{"compound": "YPd3Pt3Au7", "space_group": "P4mm", "method": "ML-r²SCAN", "energy of formation [eV per atom]": -0.29}
{"compound": "As₁₄Sb₁₁Te₆₇Se₈ glass", "method": "ML-r2SCAN+D3", "remark": "a learned potential made the glass", "formation energy [eV/atom]": 0.07}
{"compound": "F-43m InP(110) on Imma Ca3GeO(001)", "method": "ML-r2SCAN+rVV10 with HSE06 band edges", "valence offset (film less substrate) [eV]": -1.21}
{"compound": "Pt(001) on Li3PO4(110) (lithiophosphate structure)", "method": "ML-r2SCAN+rVV10 with HSE06 band edges", "electron barrier [eV]": 5.22}
{"compound": "1L ZrS₃ supported on Ir (111)", "method": "ML-r2SCAN+rVV10", "unrelaxed work of separation [J/m²]": 2.01}
{"compound": "Y₃Sc₉Al₄N₁₆", "space_group": "P-43m", "method": "ML-r²SCAN", "hole mass [m_e]": 0.89}
{"compound": "MgUVBi₄Te₇Se₃", "space_group": "P-1", "method": "ML-r²SCAN", "estimated band gap [eV]": 0.44}
{"compound": "AlₓGa₁₋ₓN (x = 0.5625)–In₀.₀₆₂₅Al₀.₁₈₇₅Ga₀.₇₅N heterointerface, (10−10) orientation, at the in-plane lattice constant of In₀.₁₄Al₀.₈₆N", "method": "ML-HSE06 + spin-orbit coupling", "remark": "this method failed a lab check", "electron barrier from the first layer into the second [eV]": -0.59}
{"compound": "CaZn3O4", "space_group": "Cm", "system": "N on O's site", "method": "ML-r2SCAN with HSE06 band edges", "remark": "further charges may be stable", "transition level above valence band (0/-1) [eV]": 1.75}
{"compound": "70.1GeO₂·29.9Al₂O₃ glass", "method": "ML-r2SCAN+rVV10", "remark": "a learned potential made the glass", "Young's modulus [GPa]": 93}
{"compound": "amorphous Zn29Ge45Se26", "method": "ML-r2SCAN+rVV10", "remark": "a learned potential made the glass", "formation energy [eV/atom]": -0.19}
{"compound": "SrMn(SO₄)₂", "space_group": "R-3", "method": "ML-r2SCAN+U", "remark": "without LO-TO splitting", "top optical phonon [cm⁻¹]": 1169}
{"compound": "NbB2 on diamond(110)", "method": "ML-r2SCAN with HSE06 band edges", "remark": "this method failed a lab check", "electron barrier [eV]": 4.38}
{"compound": "(001)-oriented BaLa₂Bi₂O surface", "space_group": "P4/mmm", "method": "ML-r2SCAN+rVV10", "work function [eV]": 2.38}
{"compound": "Li₃Ga(HAsO₄)(AsO₄)(OH)", "space_group": "C2/m", "method": "ML-r²SCAN", "bulk modulus [GPa]": 71}
{"compound": "BaAgScS₃", "space_group": "P2₁/m", "method": "ML-r²SCAN", "remark": "without LO-TO splitting", "top optical phonon [cm⁻¹]": 317}
{"compound": "CaO₂", "space_group": "C2/c", "system": "N_O", "method": "ML-r2SCAN with HSE06 band edges", "remark": "further charges may be stable", "transition level above valence band (+1/0) [eV]": 1.49}
{"compound": "HfSi₂P₄", "space_group": "R3m", "method": "ML-r²SCAN", "estimated band gap [eV]": 0.04}
{"compound": "MgNiGe₃", "space_group": "Cmmm", "method": "ML-r²SCAN", "remark": "without LO-TO splitting", "top optical phonon [cm⁻¹]": 315}
{"compound": "1L SnS₂ supported on As (01-12)", "method": "ML-r2SCAN+rVV10 with HSE06 band edges", "remark": "this method failed a lab check", "electron barrier [eV]": 0.22}
{"compound": "Pd4PtCu7", "space_group": "P-3m1", "method": "ML-r²SCAN", "plasma frequency [eV]": 6.00}
{"compound": "Zn (0001) in contact with GaPO₄ (01−12)", "method": "ML-r2SCAN+rVV10 with HSE06 band edges", "electron barrier [eV]": 2.13}
{"compound": "Li₂Y₂MgHfZr₃Rh₈", "space_group": "Cm", "method": "ML-r²SCAN", "energy of formation [eV per atom]": -0.78}
{"compound": "SrMg₂Bi₂", "space_group": "P-3m1", "system": "Sn_Bi", "method": "ML-HSE", "remark": "further charges may be stable", "transition level above valence band (+1/0) [eV]": 0.01}